Surrogate-model predictions

We ran ML-predicted HSE06 on the K-vacancy pair (K_i–v_O) in low quartz (silica) and found that its pair binding energy (isolated defects minus complex) for (v_O-K_i)′ formed from v_O^{×} + K_i′ is 0.87 eV.